These calculated values have been blurred a little, so none is exact

polar orthorhombic HfO2, scandium on the hafnium site paired with a tantalum atom occupying a hafnium site
functional: approximate HSE06
remark: some electrons of Sc_Hf–Ta_Hf(-6) may be the host's own; Sc_Hf–Ta_Hf(-6) may not be converged; some electrons of Ta_Hf(-5) may be the host's own; Ta_Hf(-5) may not be converged
binding energy (positive if they attract) (Sc_Hf(-1) + Ta_Hf(-5) → Sc_Hf–Ta_Hf(-6)): -0.85 eV